Estimated by a model fitted to DFT

With estimated DFT-HSE06, we obtain for the fluorine–scandium complex (FTe–ScCd) in CdTe a binding energy of the complex for F_{Te}[-] + Sc_{Cd}[+] -> (F_{Te}–Sc_{Cd})[0] (isolated defects minus complex) of 0.71 eV.